| Crystal | Symmetry | Theory | Predicted band-gap energy [eV] |
|---|---|---|---|
| O22P4PbSb2V2 | R-3, no. 148 | ML-r2SCAN+rVV10 | 1.8 |
| Sr3LaH9 (strontium lanthanum hydride) | Pm-3m, no. 221 | ML-r²SCAN | 0.8 |